Estimates, from a fitted model

Columns: ML-estimated fundamental band gap [eV]; ML-estimated thermal conductivity [W/(cm K)]; ML-estimated volume per atom [Å³ per atom]; ML-estimated bulk modulus [GPa]
Cd0.99Ni0.01S = 2.47 0.107 24.9 61
YTmZnAs2O5 = 2.64 0.0240 15.27 92
Cs2SnI0.7Cl5.3 = 3.24 0.0056 32.8 10.9
NaNbP2O6 = 3.69 0.0242 14.03 35.5
Tl2Sn(SbO3)2 = 2.67 0.0126 18.03 36.7
Ag0.78InMn0.22Te2 = 0.99 0.0095 31.7 36.3
Ca0.98Ba0.02H2O2 = 6.54 0.124 10.98 33.0
La2Se0.05O2.95 = 5.19 0.0307 17.27 113
TlBaSbSe3 = 1.52 0.0051 31.5 25.5
GaAs0.8N0.2 = 1.07 0.078 20.1 86
Cu0.6Li1.4S4SnZn = 2.01 0.0241 20.8 51
CuLa3CaTe7 = 0.96 0.0072 30.9 44.2
RbBaAsSe4 = 2.00 0.0075 32.5 18.1
MgSb2Se6 = 1.07 0.0128 25.7 36.1
MgCLi2 (Pna21) = 1.78 0.088 12.23 59
Na3Al0.3In0.7P2 = 1.63 0.0159 23.3 32.0
Ca0.9Ba0.1S = 4.27 0.063 24.1 61
Cu6PBrO5 = 2.49 0.0113 13.30 84
ScNaK2Cl6 (Fm-3m) = 5.26 0.0132 26.8 21.5
PbSe0.95O0.05 = 0.26 0.0146 28.3 52
Li0.38Zn0.5Ga0.5Ge1.62N3 = 3.32 0.114 11.58 152
Ba8Al2Rh0.1Ir0.9O14 = 0.92 0.0158 16.53 91
NaInZr2O6 = 4.61 0.0376 12.46 149
CsNd0.7Gd0.3ZnS3 = 3.37 0.0083 27.5 33.7
AlCdY3Te7 = 1.30 0.0076 31.1 40.3
Sn0.71Co0.29O2 = 2.15 0.140 11.20 192
Mg2N3Sb (P63mc) = 2.75 0.175 13.39 116
CeDy0.85Ho0.15S3 = 1.34 0.0105 23.2 82
SnZnK2Te4 (I-42m) = 1.24 0.0073 32.9 17.5
Bi0.9Dy0.1VO4 = 2.66 0.0164 13.81 80
PdSe1.84S0.16 = 0.63 0.072 21.1 42.5
CeBaGe2Te6 = 0.81 0.0050 33.7 28.8